# Predictions of a model fitted to DFT for materials that may not exist (not first-principles results)

At the ML-HSE06 with spin–orbit coupling level, the Ge/AlGaAs (Al fraction 0.4375) interface on GaAs(001) (remark: this method failed a lab check) shows a valence band offset of Ge with respect to Al0.4375Ga0.5625As of 0.9 eV. According to ML-HSE06, Gd vacancy in Li2GdIO6 (space group R-3) (remark: further charges may be stable) has an acceptor ionization energy (0/-) of 1.5 eV. According to ML-r2SCAN, Y3HfInAlSi4 (space group Pm) has a formation energy of -0.7 eV atom⁻¹. According to ML-r2SCAN with HSE06 band edges, an In/3C-SiC (110) stack (remark: this method failed a lab check) has an E_c − E_F at the interface of 0.7 eV.